About these data: all values are estimated by a machine-learned model of the named method and are neither calculated nor measured. Some random noise has been added.

Estimated relaxed separation work for the TiAl(101)/CrB-type TaB(111) boundary decorated with an amount of C equivalent to 0.79 ML (remark: this method has passed no lab check, and failed one on pairs that react) (estimated r2SCAN+rVV10): 4.3 J/m².
With exchange and correlation described by estimated r2SCAN, the bulk-to-interface transfer energy (dopant energy at the best interface site minus that in the semiconductor) for an interface between Yb and Si(110) containing the Ti interstitial (remark: an idealized interface) is -1.40 eV.
At the estimated r2SCAN level, the separation energy per unit area (after relaxation, impurity kept on the side that minimizes the energy) for the In(101)/CoSi2(110) (fluorite structure) junction incorporating a sheet density of 1.0e15 N atoms per cm² (remark: not checked against measurements) is 1.05 J/m2.
Evaluating the solute segregation energy (energy with the dopant at its preferred interface site less that with it in the semiconductor) for a single Pt interstitial at an interface site in the ZrSi2/Si(110) stack (remark: an idealized interface) with estimated r2SCAN gives -2.6 eV.
The sequential binding energy (energy with which the preformed neutral cluster holds one further neutral interstitial) obtained with estimated HSE06 for O at an interstitial site attached to the MgV cluster in Ge (Fd-3m) is 2.0 eV.
